Surrogate-model predictions for possibly hypothetical materials

| crystal | space group | system | method | ionization energy [eV] |
|---|---|---|---|---|
| CsCaVO4(11-1) | No. 11 | from the bulk band edges | ML-r2SCAN meta-GGA | 5.86 |